Estimates for ideal, clean interfaces

crystal & theory & remark & ideal work of separation [J/m2] \\
\hline
Ti$_5$Al$_2$C$_3$ (0001)/Cu$_2$HgSiTe$_4$ (103) junction & ML-predicted r²SCAN+rVV10 & this method failed a lab check: work of separation & 3 \\
Ti$_3$AlN (100)/Cs$_2$SnCl$_6$ (110) junction & ML-predicted r²SCAN+rVV10 & this method failed a lab check: work of separation & 1.4 \\
HoHg (110)/cubic LaAlO$_3$ (110) junction & ML-predicted r²SCAN+rVV10 & this method failed a lab check: work of separation & 2.1 \\
TiTc (100)/KLaTe$_2$ (0001) junction & ML-predicted r²SCAN+rVV10 & this method failed a lab check: work of separation & 0.4 \\